Surrogate-model predictions

Crystal & System & Theory & Binding energy of the complex formed via v_O(+2) + Cu_i(+1) → v_O–Cu_i(+3) [eV] \\
\hline
m-HfO2 & nearest-neighbour configuration of the V_O defect and one Cu atom in an interstitial position & ML-predicted HSE06 & 0.26 \\